Output of a DFT surrogate for materials that may not exist.

With ML-r2SCAN, we obtain for the (31-1) facet of monoclinic Ti6FePd (space group C2/m, monoclinic) an E_vac − E_F of 4.14 eV.

With ML-r2SCAN, we obtain for the (001) facet of tetragonal Rh2AlBi (space group I4/mmm, tetragonal) an E_vac − E_F of 3.94 eV.

With ML-r2SCAN, we obtain for the (10-14) facet of rhombohedral Mn3CN (space group R-3, rhombohedral) an E_vac − E_F of 3.92 eV.

Calculations on the (110) facet of orthorhombic YRh2B2 (space group Fddd, orthorhombic) with ML-r2SCAN yield an E_vac − E_F of 4.37 eV.